Estimates, from a fitted model

Columns: ML-estimated hardness [GPa]; ML-estimated Debye temperature Θ_D [K]
Pr7Ni5.76Ge2.24Mg6: 3.9 230
AsPdO: 6.9 300
Cu2Zn0.89Mn0.11SnS4 [I-4]: 3.0 300
La2InCsSe5 [Pnma]: 2.2 190
AsTaTiVZr: 7.3 340
WN0.9118C0.0282: 22 460
Ti0.32CW0.68: 29 630
Er5Si3 [P63/mcm]: 5.4 300